Estimated by a model fitted to DFT

Compound, Space group, Case, Method, Remark, Result
BN, F-43m, Si on N's site next to W on B's site, ML-predicted HSE06 hybrid DFT, -, pair binding energy (isolated defects minus complex) for Si_{N} (q = -1) + W_{B} (q = 0) ⇌ (Si_{N}–W_{B}) (q = -1) 1.35 eV
monoclinic zirconium(IV) oxide, P21/c, Sn substituting for Zr complexed with Nb substituting for Zr, ML-estimated HSE06 hybrid DFT, shallow levels aren't counted, transition level ε(0/−) measured from the VBM 4.13 eV
monoclinic HfO2, P21/c, N on O's site next to Sc on Hf's site, ML-predicted HSE06 hybrid DFT, shallow levels aren't counted, transition level ε(3+/2+) measured down from the CBM 4.19 eV
α-aluminum(III) oxide, R-3c, N substituting for O complexed with Li substituting for Al, ML-estimated HSE06 hybrid DFT, shallow levels aren't counted, transition level ε(−/2−) measured from the VBM 2.58 eV
wurtzite gallium mononitride, -, Ga vacancy complexed with In substituting for Ga, ML-predicted HSE06 hybrid DFT, -, pair binding energy (isolated defects minus complex) for In_{Ga} (q = 0) + V_{Ga} (q = +1) ⇌ (In_{Ga}–V_{Ga}) (q = +1) 0.08 eV
diamond cubic elemental silicon, Fd-3m, substitutional Se complexed with substitutional Ag, estimated HSE06 hybrid DFT, -, pair binding energy (isolated defects minus complex) for Ag_{Si} (q = -1) + Se_{Si} (q = 0) ⇌ (Ag_{Si}–Se_{Si}) (q = -1) 2.07 eV
4H-carborundum, -, Cu in an interstitial position complexed with Be substituting for Si, estimated HSE06 hybrid DFT, -, pair binding energy (isolated defects minus complex) for Be_{Si} (q = -1) + Cu_{i} (q = +1) ⇌ (Be_{Si}–Cu_{i}) (q = 0) 1.7 eV
hafnium zirconate (HfZrO4), Pc, "Ti substituting for Hf complexed with Fe substituting for Hf, ordered alloy phase", ML-predicted HSE06 hybrid DFT, -, pair binding energy (isolated defects minus complex) for Fe_{Hf} (q = -2) + Ti_{Hf} (q = -1) ⇌ (Fe_{Hf}–Ti_{Hf}) (q = -3) -0.17 eV
α-quartz silicon(IV) oxide, P3221, K in an interstitial position complexed with Te substituting for O, ML-HSE06 hybrid DFT, -, pair binding energy (isolated defects minus complex) for Fermi level at the valence band maximum -1.32 eV
wurtzite AlN, P63mc, Li on Al's site next to P on Al's site, surrogate HSE06 hybrid DFT, -, pair binding energy (isolated defects minus complex) for Fermi level in the middle of the gap 2.38 eV